Approximate values from a learned model for possibly hypothetical materials (not simulated directly).

Compound & Symmetry & Method & Average electron effective mass [m_e] \\
\hline
triclinic Li4RbCs2H3Br4F4 & No. 1 & ML-r2SCAN+rVV10 & 0.55 \\